# Approximate values from a learned model for materials that may not exist (not simulated directly)

Calculations on the barium technetium oxide BaTc4O8 in P-1 with ML-DFT (r2SCAN) yield a ΔEf of -1.88 eV per atom. Calculations on the (02-21) surface of Sc4Pd3Pt in R-3m with ML-DFT (r2SCAN) yield a surface energy of 1.43 J/m^2. Calculations on ZrSi2O6(31-1) surface in C2/c with ML-DFT (r2SCAN) yield a surface energy of 1.17 J/m^2. With ML-DFT (r2SCAN), we obtain for the Ge–Ta exchange defect in tantalum germanide TaGe2 in Cmcm (charge: 0) an E_f (close antisite pair) of 3.50 eV. With ML-r2SCAN+U, we obtain for the zinc manganese tin oxide ZnMnSn3O8 in P6_3mc a ΔEf of -1.87 eV per atom. Calculations on the interface between La3Se4 and ZnSe(110) with ML-r2SCAN with HSE06 band edges (remark: this method failed a lab check) yield a barrier height ΦBn of 0.63 eV. With ML-r2SCAN+rVV10, we obtain for the thallium iridium iodide TlIrI6 in C2/c an average electron effective mass of 1.11 mₑ. With ML-DFT (r2SCAN), we obtain for intermetallic Pd8Ga in I4/mmm a K0 of 183 GPa.